# Learned estimates of DFT results (not simulated directly)

Sr3BaIn2 (No. 55)
functional: ML-r²SCAN
longitudinal elastic wave velocity (vl): 2.9 km s⁻¹

Ca2Al3InPdPt3 (No. 156)
functional: ML-r²SCAN
highest plasma frequency ωp in any direction: 5.9 eV

Ca4SeO3 (P2/c)
functional: ML-r²SCAN
cell volume per atom: 17 Å³ per atom

amorphous Sn52S21Se27
functional: ML-r2SCAN+rVV10
remark: a learned potential made the glass
average bond length: 2.65 Å

BaHf2H11 (Ibam)
functional: ML-r²SCAN
B: 57 GPa

Al4Sb3As (No. 215)
functional: ML-r2SCAN and r2SCAN+rVV10
refractive index: 3.1

BiNO3 (P4332)
functional: ML-r2SCAN+rVV10
cell volume per atom: 14 Å³ per atom

disodium phosphate (No. 14)
functional: ML-r²SCAN
predicted volume deformation potential of the minimum direct band gap: -5.5 eV

SnAs2O4 (No. 14)
functional: ML-r²SCAN
vibrational free energy at 200 K: 41 meV/atom

Sr2Zn(BO3)2 (No. 12)
functional: ML-r2SCAN shifted to the HSE06 gap
Abbe number: 64

Fe-Si-B amorphous alloy (17 at.% Si and 7 at.% B, balance Fe)
functional: ML-r²SCAN
remark: a learned potential made the glass
average CN: 12

TeCrO4 (No. 65)
functional: ML-r2SCAN+U
vibrational free energy at 1000 K: -167 meV/atom